# A fitted model's guesses for materials that may not exist (not simulated directly)

KAs<sub>4</sub>O<sub>6</sub>At [P6/mmm] by ML-r2SCAN+rVV10 shifted to the HSE06 gap => onset of direct absorption at 1 per μm 3.71 eV
Na<sub>24</sub>H<sub>30</sub>N<sub>4</sub>NiO<sub>2</sub> [P-1] by ML-r2SCAN+rVV10 shifted to the HSE06 gap => onset of direct absorption at 1 per μm 2.93 eV
AgSn<sub>2</sub>Pt<sub>3</sub>(PO<sub>4</sub>)<sub>6</sub> [P1] by ML-r2SCAN+U shifted to the HSE06 gap => onset of direct absorption at 1 per μm 1.45 eV
Cr5Nb2W2O18 [P42nm] by ML-r2SCAN shifted to the HSE06 gap => onset of direct absorption at 1 per μm 2.16 eV
AgScBr4 [P2/m] by ML-r2SCAN shifted to the HSE06 gap+SOC => onset of direct absorption at 1 per μm 2.99 eV
Cs<sub>3</sub>LaBi<sub>2</sub>S<sub>6</sub> [C2/m] by ML-r2SCAN+rVV10 shifted to the HSE06 gap => onset of direct absorption at 1 per μm 3.20 eV
AlC3OH8Br2 [P-1] by ML-r2SCAN+rVV10 shifted to the HSE06 gap => onset of direct absorption at 1 per μm 6.47 eV
GeCdBeF7 [C2/m] by ML-r2SCAN shifted to the HSE06 gap => onset of direct absorption at 1 per μm 4.86 eV
Be3InSb3 [Pnma] by ML-r2SCAN shifted to the HSE06 gap => onset of direct absorption at 1 per μm 1.08 eV
C<sub>12</sub>H<sub>26</sub>N<sub>6</sub>O<sub>8</sub> [P-1] by ML-r2SCAN+rVV10 shifted to the HSE06 gap => onset of direct absorption at 1 per μm 6.06 eV
Ca<sub>2</sub>Ga<sub>2</sub>Se<sub>2</sub>S<sub>3</sub> [Pbca] by ML-r2SCAN shifted to the HSE06 gap => onset of direct absorption at 1 per μm 3.40 eV
LiNaAgP [P21/m] by ML-r2SCAN+rVV10 shifted to the HSE06 gap => onset of direct absorption at 1 per μm 1.31 eV